Predictions of a model fitted to DFT for known or invented materials (not first-principles results)

crystal & symmetry & functional & remark & DD-r²SCANH E$_{g}$(min. direct) − E$_{g}$(fundamental) [eV] \\
\hline
La$_{10}$Mg$_{2}$Al$_{5}$Zn$_{3}$N$_{15}$O$_{5}$ & P3m1 & ML-DD-r2SCANH with spin-orbit coupling & - & 0.100 \\
Ca$_{6}$Al$_{2}$Fe$_{4}$Si$_{3}$O$_{21}$ & P$\bar{1}$ & ML-DD-r2SCANH & - & 0.021 \\
Tm$_{2}$TeSe$_{2}$ & I4$_{1}$md & ML-DD-r2SCANH with spin-orbit coupling & 4f levels left out & 0.424 \\
Ag$_{15}$Hg(AsO$_{4}$)(SO$_{4}$)$_{3}$Te$_{4}$ & R3 & ML-DD-r2SCANH with spin-orbit coupling & - & 0.063 \\